Estimated by a model fitted to DFT

* I4/mmm WSi2 (001) grown on Cmcm TiSi2 (010): estimated r²SCAN+rVV10 work of separation 3.5 J/m²
* Pnma CuSbS2 (001) grown on I-42m Cu2CdSnTe4 (001): estimated r²SCAN+rVV10 work of separation 0.5 J/m²